Predictions of a model fitted to DFT for materials that may not exist.

amorphous Sr1O1.29Ge0.14 on GaAs | ML-r2SCAN with hybrid band edges (remark: a learned potential made the glass; this method failed a lab check) | electron barrier height: 1.24 eV
amorphous Hf71Co29 oxide | ML-r2SCAN+rVV10 (remark: a learned potential made the glass) | mass per unit volume: 8.75 g/cm3
orthorhombic Ba2Yb2MgAg2Au2 in Ibam | ML-r2SCAN+D4 | E_f: -0.48 eV/atom
amorphous SiO2/HfO2 stack with an oxide layer whose cations are 75% yttrium and 25% gallium | ML-DFT-r2SCAN (remark: a learned potential made the glass; this method failed a lab check; the HfO2 is largely crystalline) | threshold voltage shift: -0.295 V
Pb(111) on an Al2SiO5(001) (andalusite structure) substrate | ML-r2SCAN+rVV10 with HSE06 band edges | Schottky barrier to the conduction band: 3.32 eV
PbHfO3/NaTa0.25Sb0.75O3 on CaZrO3(001) | an ML model of a dielectric-dependent hybrid+SOC (remark: this method failed a lab check) | valence-band edge of PbHfO3 above that of NaTa0.25Sb0.75O3: 1.36 eV
monoclinic Li4PdSnO6 in C2 | ML-DFT-r2SCAN | predicted VBM–CBM gap: 2.41 eV
Cd2GeSe4 in I-4, Se vacancy, in the growth that favours it most | ML-r2SCAN+rVV10 with HSE06 band edges (remark: further charges may be stable) | defect formation energy E^f for a mid-gap Fermi level: 1.60 eV
tetragonal CsMgAs in P4/nmm | ML-HSE06+D3 | E_f: -0.80 eV/atom
tetragonal CaMoO4 in I4_1/a, interstitial H atom | ML-r2SCAN with HSE06 band edges (remark: further charges may be stable) | ε(0/+) − Ev: 3.70 eV
a-Fe75Sn8B17 | ML-DFT-r2SCAN (remark: a learned potential made the glass) | mass per unit volume: 7.53 g/cm3
HfMo2/InAlP2(110) | ML-DFT-r2SCAN | interfacial energy: 0.27 J m-2